ML-DFT (r2SCAN) gives the (100) facet of monoclinic NbBe2N3 in #9 a specific surface energy of 1.43 J/m^2. ML-DD-r2SCANH with spin-orbit coupling gives tetragonal Hf2PtO6 in #136 an estimated band gap of 3.81 eV. ML-DFT (r2SCAN) gives rhombohedral InOs3Y2 in #166 a shear modulus of 53 GPa. ML-DFT (r2SCAN) gives WB2 on ZnS(110) an interfacial energy σ of 1.75 J/m^2. ML-hybrid DFT (HSE06) gives tetragonal NbCrCa2O6 in #87 a high-frequency dielectric constant ε_∞ of 4.63. ML-r2SCAN+U predicts that monoclinic PtCoY2O6 in #14 (at 300 kelvin) has a κ_L (isotopically pure) of 6.1 W/mK. ML-DFT (r2SCAN) gives Mo16Ni31Ir in Fmm2 an estimated band gap of 0.00 eV. ML-DFT (r2SCAN) gives triclinic Ru4Mn2Y3 in #2 a ΔE_f of -0.30 eV/atom. ML-DFT (r2SCAN) predicts that cubic Mg6TlNaSe2S6 in #225 has an estimated band gap of 1.09 eV. ML-r2SCAN+rVV10 predicts that barium dissolved at low concentration in monoclinic elemental bismuth (Bi) in #12 has a dissolution energy from the elemental solute of -1.81 eV. an ML model of a dielectric-dependent hybrid + spin-orbit coupling gives the La0.5Bi0.5Ga0.5Y0.5O3/Pb0.5Ba0.5SnO3 interface, (001) orientation, at the in-plane lattice constant of BiInO3 (remark: this method failed a lab check) a valence band offset of La0.5Bi0.5Ga0.5Y0.5O3 with respect to Ba0.5Pb0.5SnO3 of 0.75 eV. ML-r2SCAN+rVV10 gives monoclinic NpPbK2Se4 in #10 a hole effective mass m_h* of 0.90 m_0.